A fitted model's guesses for real and hypothetical materials (not first-principles results)

formula; space group; functional; result
Ge₃La₂PdZn₄; P4̄m2; ML-DFT-r2SCAN; T_vis of a 10 nm film 19.0 %
LaRu₅Sc₄; P4/mmm; ML-DFT-r2SCAN; vm 2.75 km/s